Machine-learning estimates, not calculations

Compound, Functional, Remark, Result
tetragonal TaMoN (001) on a fcc Cu (100) substrate, ML-estimated r2SCAN+rVV10, -, interface separation energy 2.05 J m⁻²
Pnnm Pd2B(010) on I41md NbAs(001), ML-estimated r2SCAN+rVV10, -, interface separation energy 3.49 J m⁻²
orthorhombic ScSi (001) on a TaN (10-10) (P-62m) substrate, ML-estimated r2SCAN+rVV10, -, interface separation energy 3.3 J m⁻²
cubic ZrN (100) on a rhombohedral CsICl₂ (01-12) substrate, ML-estimated r2SCAN+rVV10, this method failed a lab check: work of separation, interface separation energy 1.58 J m⁻²
cubic CdS (110) on a tetragonal MgH₂ (101) substrate, ML-estimated r2SCAN+rVV10, -, interface separation energy 0.72 J m⁻²
tetragonal Tb₂O₂Te (103) on a cubic TiNiSn (110) substrate, ML-estimated r2SCAN+rVV10, -, interface separation energy 1.55 J m⁻²
P4/mmm NbIr(101) on I4/mcm W5Si3(110), ML-estimated r2SCAN+rVV10, -, interface separation energy 4.77 J m⁻²
P-3m1 SiTe2(10-10) on P4/mmm NbRu(111), ML-estimated r2SCAN+rVV10, -, interface separation energy 3.06 J m⁻²
tetragonal NbPd₃ (001) on a cubic CuI (110) substrate, ML-estimated r2SCAN+rVV10, this method failed a lab check: work of separation, interface separation energy 1.6 J m⁻²
film of Mg (0001) on Nb-terminated NbB₂ (0001) (aluminium diboride structure), ML-estimated r2SCAN+rVV10, "this method has passed no lab check, and failed one on pairs that react", work of interfacial separation per unit area 3 J m⁻²
rhombohedral PdCoO₂ (0001) on a tetragonal La₂Pd₂O₅ (110) substrate, ML-estimated r2SCAN+rVV10, this method failed a lab check: work of separation, interface separation energy 2.2 J m⁻²
monoclinic Ni₃Sn₄ (001) on a monoclinic HfS₃ (001) substrate, ML-estimated r2SCAN+rVV10, this method failed a lab check: work of separation, interface separation energy 0.69 J m⁻²